Machine-learning estimates (not simulated directly).

Calculations on monoclinic NiPu6Dy2GeO15 in P21/c, #14 with ML-r2SCAN+U yield a phonon free energy Fph(200 K) of 37.7 meV atom⁻¹. Calculations on rhombohedral WScN3 in R3c, #161 with ML-r²SCAN yield a phonon free energy Fph(200 K) of 63.8 meV atom⁻¹. Calculations on monoclinic BiAgMnS3 in P21/m, #11 with ML-r2SCAN+rVV10 yield a phonon free energy Fph(200 K) of -2.1 meV atom⁻¹. Calculations on MgBeS2 in I4/m with ML-r2SCAN+rVV10 yield a phonon free energy Fph(200 K) of 47.6 meV atom⁻¹. Calculations on triclinic Cr2CdBa3O8 in P1, #1 with ML-r2SCAN+U yield a phonon free energy Fph(200 K) of 35.7 meV atom⁻¹. Calculations on monoclinic manganese(IV) fluoride in P21/c, #14 with ML-r2SCAN+U+rVV10 yield a phonon free energy Fph(200 K) of 52.5 meV atom⁻¹. Calculations on La2InSbO7 in Imma with ML-r²SCAN yield a phonon free energy Fph(200 K) of 47.3 meV atom⁻¹. Calculations on tetragonal MgNa6O4 in P42/nmc, #137 with ML-r²SCAN yield a phonon free energy Fph(200 K) of 38.0 meV atom⁻¹. With ML-r2SCAN+rVV10, we obtain for monoclinic ordered AlGa2Te2.25S0.75As in Cm, #8 a phonon free energy Fph(200 K) of 6.0 meV atom⁻¹. With ML-r²SCAN, we obtain for orthorhombic SrGeOS in Pbcm, #57 a phonon free energy Fph(200 K) of 22.5 meV atom⁻¹. Calculations on Ca4SbPO in P-1 with ML-r2SCAN+rVV10 yield a phonon free energy Fph(200 K) of 16.4 meV atom⁻¹. Calculations on monoclinic In2Ti3Sr3Sb4F24 in P21, #4 with ML-r2SCAN+U+rVV10 yield a phonon free energy Fph(200 K) of 20.7 meV atom⁻¹. Calculations on K4CdP2 in R-3m with ML-r2SCAN+rVV10 yield a phonon free energy Fph(200 K) of -10.8 meV atom⁻¹. Calculations on Al2Fe3Si4Ru3 in P3m1 with ML-r²SCAN yield a phonon free energy Fph(200 K) of 39.9 meV atom⁻¹. Calculations on BaMgZnF6 in P-31c with ML-r²SCAN yield a phonon free energy Fph(200 K) of 28.9 meV atom⁻¹. With ML-r²SCAN, we obtain for orthorhombic Cu6InAl2Ca3 in Ama2, #40 a phonon free energy Fph(200 K) of 4.9 meV atom⁻¹. Calculations on triclinic C9H10N4O2 in P-1, #2 with ML-r2SCAN+rVV10 yield a phonon free energy Fph(200 K) of 200.3 meV atom⁻¹. Calculations on B2CI3N3 in Pmmn with ML-r2SCAN+rVV10 yield a phonon free energy Fph(200 K) of 69.2 meV atom⁻¹. Calculations on tetragonal Tl2Te5 in I4/m, #87 with ML-r2SCAN+rVV10 yield a phonon free energy Fph(200 K) of -40.4 meV atom⁻¹. Calculations on tetragonal YZn2AgSe4 in I-42m, #121 with ML-r2SCAN+rVV10 yield a phonon free energy Fph(200 K) of -8.4 meV atom⁻¹. With ML-r2SCAN+rVV10, we obtain for rhombohedral ZnAs2S4 in R-3m, #166 a phonon free energy Fph(200 K) of 8.6 meV atom⁻¹. With ML-r²SCAN, we obtain for orthorhombic FeIr2 in Pnma, #62 a phonon free energy Fph(200 K) of 6.7 meV atom⁻¹. Calculations on monoclinic V2La5KO13 in C2/m, #12 with ML-r²SCAN yield a phonon free energy Fph(200 K) of 45.6 meV atom⁻¹. With ML-r²SCAN, we obtain for cubic Cr2Nb4B in Fd-3m, #227 a phonon free energy Fph(200 K) of 30.0 meV atom⁻¹. Calculations on orthorhombic RbKSe in Pnma, #62 with ML-r2SCAN+rVV10 yield a phonon free energy Fph(200 K) of -25.5 meV atom⁻¹. With ML-r²SCAN, we obtain for Na8TePtO9 in R3 a phonon free energy Fph(200 K) of 47.2 meV atom⁻¹. With ML-r2SCAN+U, we obtain for ZrSnHfO6 in P42nm a phonon free energy Fph(200 K) of 57.0 meV atom⁻¹. With ML-r²SCAN, we obtain for monoclinic GaAg2S3 in Cc, #9 a phonon free energy Fph(200 K) of 4.3 meV atom⁻¹. Calculations on KNaTlBi in P4/nmm with ML-r2SCAN+rVV10 yield a phonon free energy Fph(200 K) of -33.5 meV atom⁻¹. With ML-r2SCAN+rVV10, we obtain for monoclinic GaScS3 in P21/m, #11 a phonon free energy Fph(200 K) of 24.7 meV atom⁻¹. With ML-r²SCAN, we obtain for CoBrClO6 in P21 a phonon free energy Fph(200 K) of 63.5 meV atom⁻¹. With ML-r2SCAN+rVV10, we obtain for monoclinic Rh2SiSe5 in C2/m, #12 a phonon free energy Fph(200 K) of 15.5 meV atom⁻¹.